Sc2PdGe2 (C2/m) by ML-r²SCAN => plasma frequency ω<sub>p</sub> 2.65 eV
K<sub>3</sub>Ag<sub>6</sub>HgPd<sub>2</sub> (#26) by ML-r²SCAN => plasma frequency ω<sub>p</sub> 3.81 eV
Y<sub>3</sub>As<sub>2</sub>Se (#71) by ML-r²SCAN => plasma frequency ω<sub>p</sub> 4.20 eV
Y3NAu2Sn3 (P-62m) by ML-r²SCAN => plasma frequency ω<sub>p</sub> 2.81 eV
ZrCu<sub>9</sub>Ni<sub>2</sub>Rh<sub>3</sub> (#107) by ML-r²SCAN => plasma frequency ω<sub>p</sub> 3.49 eV
Sr<sub>3</sub>Ag<sub>2</sub>In<sub>7</sub> (#166) by ML-r²SCAN => plasma frequency ω<sub>p</sub> 4.86 eV
Ca<sub>2</sub>Zn<sub>8</sub>GaAg<sub>5</sub> (#42) by ML-r²SCAN => plasma frequency ω<sub>p</sub> 5.00 eV
Na<sub>4</sub>FePtO<sub>6</sub> (#5) by ML-r²SCAN+U+rVV10 => plasma frequency ω<sub>p</sub> 0.80 eV
Li<sub>2</sub>La<sub>5</sub>Cu<sub>6</sub>Ge<sub>2</sub>Pt<sub>2</sub>Au (#11) by ML-r²SCAN => plasma frequency ω<sub>p</sub> 2.45 eV
CaPt<sub>2</sub>Zn<sub>4</sub> (#136) by ML-r²SCAN => plasma frequency ω<sub>p</sub> 5.70 eV
HfMoBi (Imma) by ML-r²SCAN => plasma frequency ω<sub>p</sub> 3.57 eV
Ba<sub>2</sub>Ag<sub>5</sub>Cu<sub>4</sub> (#12) by ML-r²SCAN => plasma frequency ω<sub>p</sub> 3.71 eV
Sc<sub>5</sub>HfIn<sub>2</sub> (#148) by ML-r²SCAN => plasma frequency ω<sub>p</sub> 2.06 eV
NiCrTe4 (P2/m) by ML-r²SCAN+rVV10 => plasma frequency ω<sub>p</sub> 3.38 eV
CaInBi<sub>2</sub> (#123) by ML-r²SCAN+rVV10 => plasma frequency ω<sub>p</sub> 6.83 eV
La<sub>3</sub>Fe<sub>8</sub>Si<sub>4</sub>B<sub>4</sub> (#160) by ML-r²SCAN => intraband plasma energy at the r2SCAN level 1.27 eV